orthorhombic PdIr$_{2}$ZnBa$_{6}$N$_{2}$ (Pnma, No. 62) by ML-r2SCAN → lowest plasma frequency 1.08 eV
trigonal GaNi$_{8}$Pd$_{3}$ (P3m1, No. 156) by ML-r2SCAN → lowest plasma frequency 3.70 eV
Zr6Si5Ir (Immm) by ML-r2SCAN → lowest plasma frequency 2.22 eV
tetragonal Ag$_{4}$Fe$_{6}$La$_{12}$Ba$_{3}$C$_{8}$ (I4/mmm, No. 139) by ML-r2SCAN → lowest plasma frequency 0.74 eV
orthorhombic Zn$_{4}$Au$_{4}$Ca$_{3}$ (Immm, No. 71) by ML-r2SCAN → lowest plasma frequency 4.20 eV
tetragonal PtFeNb$_{2}$ (P4/mmm, No. 123) by ML-r2SCAN → lowest plasma frequency 4.32 eV
tetragonal Pd$_{4}$AuRh$_{3}$Y$_{2}$ (P$\bar{4}$m2, No. 115) by ML-r2SCAN → lowest plasma frequency 3.07 eV
monoclinic In$_{2}$Hf$_{3}$Sc$_{3}$ (Pm, No. 6) by ML-r2SCAN → lowest plasma frequency 1.73 eV
tetragonal Ag$_{4}$Pd$_{5}$Mn (P4/mmm, No. 123) by ML-r2SCAN → lowest plasma frequency 4.93 eV
tetragonal Ir$_{3}$Ni$_{4}$AuCa$_{2}$ (P$\bar{4}$m2, No. 115) by ML-r2SCAN → lowest plasma frequency 2.42 eV
trigonal Al$_{2}$Cu$_{3}$Au$_{4}$ (P$\bar{3}$m1, No. 164) by ML-r2SCAN → lowest plasma frequency 7.36 eV
hexagonal PCd$_{3}$ (P6$_{3}$/mmc, No. 194) by ML-r2SCAN → lowest plasma frequency 2.97 eV
tetragonal NiSiAl$_{6}$ (P4/mmm, No. 123) by ML-r2SCAN → lowest plasma frequency 6.51 eV
Sr3Zr2Au4Zn2 (Cm) by ML-r2SCAN+rVV10 → lowest plasma frequency 1.55 eV
monoclinic MoGa$_{3}$AlSc$_{3}$ (P2$_{1}$/m, No. 11) by ML-r2SCAN → lowest plasma frequency 2.03 eV
orthorhombic TaGaCoS$_{5}$ (Pnma, No. 62) by ML-r2SCAN+rVV10 → lowest plasma frequency 0.13 eV